Approximate values from a learned model for materials that may not exist (not calculations):

Compound  Symmetry  Case  Functional  E$_{vac}$ − E$_{VBM}$ [eV]
cubic La$_{2}$O$_{7}$Ti$_{2}$ (210) surface  No. 227  from the bulk band edges  ML-HSE06  6.6
monoclinic Bi$_{2}$F$_{8}$Ra (101) surface  No. 12  from the bulk band edges  ML-r2SCAN  7.3
monoclinic BaF$_{7}$Ta (001) surface  No. 4  from the bulk band edges  ML-HSE06  11.3
trigonal As$_{4}$Ca$_{3}$Cu$_{2}$Mg$_{2}$ (0001) surface  No. 164  from the bulk band edges  ML-HSE06  2.7
cubic MnO (210) surface  No. 225  from the bulk band edges  ML-r2SCAN  4.2
monoclinic Cs$_{4}$Ge$_{3}$Rb$_{8}$S$_{18}$Sn$_{3}$ (111) surface  No. 8  from the bulk band edges  ML-r2SCAN+rVV10  4.6
MgPdO3  R-3  (10-11) surface, from the bulk band edges  ML-r2SCAN+U  7.3
cubic O$_{2}$Ti (100) surface  No. 205  from the bulk band edges  ML-r2SCAN  7.7